Al4AgSb2Ir2Pd (P4/nmm) by ML-LDA -> bulk modulus 121 GPa
Ti4BN3 (R-3m, rhombohedral) by ML-r2SCAN+rVV10 -> predicted band gap 0.00 eV
MgMnF6(10-10) surface (R-3m, rhombohedral), from the bulk band edges by ML-HSE06 -> ionization potential 11.86 eV
Ti3Br4Cl2O3 (C2, monoclinic) by ML-r2SCAN+rVV10 -> electron effective mass 3.9 m0
BeAl2O4 (Fd-3m) by ML-r2SCANh -> electronic part of the relative permittivity (εel) 2.97
Y3ZnGa2 (Cmcm, orthorhombic) by ML-r2SCAN -> αV/3 at 300 K 12.9 10⁻⁶/K
PbSnO3/Ba0.5Pb0.5Hf0.5Ti0.5O3 on BaSnO3(001) by an ML model of a dielectric-dependent hybrid + spin-orbit coupling (remark: this method failed a lab check) -> conduction band offset Ec(Ba0.5Pb0.5Hf0.5Ti0.5O3) − Ec(PbSnO3) 0.71 eV
K2ScBiTe2Pd2 (P-1, triclinic) by ML-r2SCAN+rVV10 -> predicted band gap 0.26 eV
SnAg4Si2(221) surface (Cmmm, orthorhombic) by ML-r2SCAN -> surface energy 0.68 J/m^2
ScV2O6(010) surface (Pc, monoclinic), from the bulk band edges by ML-r2SCAN+U -> ionization potential 6.28 eV
NaPaN2 (R-3m, rhombohedral), H at an interstitial site by ML-DD-RSH-CAM (remark: further charges may be stable) -> acceptor ionization energy (0/-1) 3.00 eV
KBi(CO3)2 (P21), (001) surface, from the bulk band edges by ML-r2SCAN -> ionization potential 6.30 eV
antifluorite Na2O(111) grown on orthorhombic BaSiN2(010) by ML-r2SCAN+rVV10 with HSE06 band edges -> valence band offset Ev(Na2O) − Ev(BaSiN2) -1.39 eV
In0.25Ga0.75As/In0.0625Al0.875Ga0.0625P on GaAs(110) by ML-HSE06 + spin-orbit coupling (remark: this method failed a lab check) -> conduction band offset Ec(In0.0625Al0.875Ga0.0625P) − Ec(In0.25Ga0.75As) 0.10 eV
amorphous Sc0.87Al0.13O0.475N0.683 by ML-r2SCAN with HSE06's shift (remark: a learned potential made the glass; this method failed a lab check) -> predicted Tauc gap 3.23 eV
RbPaOS2 (P2_1/m, monoclinic), substitutional Cl impurity at the O site by ML-HSE06 (remark: further charges may be stable) -> (+1/0) level relative to the valence band maximum 2.45 eV